Ti5Pd5Pt2 [C2/m] was studied in ML-r²SCAN, where its unscreened free-carrier plasma energy ħω_p equals 2.46 eV.
BaGa3In4 [P4mm] was studied in ML-r²SCAN, where its unscreened free-carrier plasma energy ħω_p equals 5.02 eV.
Within ML-r²SCAN, Mg3Ba2Cu9 [Immm] is found to have an unscreened free-carrier plasma energy ħω_p of 4.33 eV.
YMg3Ga9Cu2 [Ibam] was studied in ML-r²SCAN, where its unscreened free-carrier plasma energy ħω_p equals 4.94 eV.
Within ML-r²SCAN, Y2Pd4Al5 [Fmmm] is found to have an unscreened free-carrier plasma energy ħω_p of 3.63 eV.
Within ML-r²SCAN, Nb3Ag24OsO9 [Pm] is found to have an unscreened free-carrier plasma energy ħω_p of 2.50 eV.
Within ML-r²SCAN, CaPt2InGe [P21/m] is found to have an unscreened free-carrier plasma energy ħω_p of 4.67 eV.
Y13Pa2Ti6Fe4Au6 [P1] was studied in ML-r²SCAN, where its unscreened free-carrier plasma energy ħω_p equals 1.51 eV.
Mg2Pt2Al3 [F-43m] was studied in ML-r²SCAN, where its unscreened free-carrier plasma energy ħω_p equals 5.22 eV.
NiCu5Zn [Cm] was studied in ML-r²SCAN, where its unscreened free-carrier plasma energy ħω_p equals 6.86 eV.
Within ML-r²SCAN, PrCu2Ge2 [I4/mmm] is found to have an unscreened free-carrier plasma energy ħω_p of 5.12 eV.
LuAuSn [P-62m] was studied in ML-r²SCAN, where its unscreened free-carrier plasma energy ħω_p equals 1.89 eV.